# Neural-network predictions (not first-principles results)

When migration of the La interstitial in MnLa (Cmcm) (path: the easiest) is calculated with ML-r2SCAN on a learned potential's paths, the migration energy barrier is 0.23 eV.

We ran ML-HSE06 on a learned potential's paths on Cl vacancy hopping in Bi3Si2O8Cl (C2/c) (ion charge: -1, path: the easiest) and found that its migration energy barrier is 1.17 eV.

We ran ML-r2SCAN on a learned potential's paths on Ba vacancy hopping in BaSr4Pt (C2/c) (path: the easiest) and found that its migration energy barrier is 0.70 eV.

We ran ML-r2SCAN on a learned potential's paths on Rb vacancy hopping in Rb2Sb2(SeO3)3F2 (Cm) (ion charge: 1, path: the easiest) and found that its migration energy barrier is 0.71 eV.

We ran ML-r2SCAN on a learned potential's paths on Zn vacancy hopping in TiZn2 (P6_3/mmc) (path: the easiest) and found that its migration energy barrier is 0.48 eV.

We ran ML-r2SCAN on a learned potential's paths on Zn vacancy hopping in CdZn3B6O13 (R3m) (ion charge: 2, path: the easiest) and found that its migration energy barrier is 0.96 eV.

When O vacancy hopping in magnesium oxide (Fm-3m) (ion charge: -2, path: the easiest) is calculated with ML-HSE06 on a learned potential's paths, the migration energy barrier is 2.32 eV.

We ran ML-r2SCAN+rVV10 on a learned potential's paths on migration of the Zn interstitial in Zn4TeS3 (P-43m) (ion charge: 2, path: the easiest) and found that its migration energy barrier is 0.45 eV.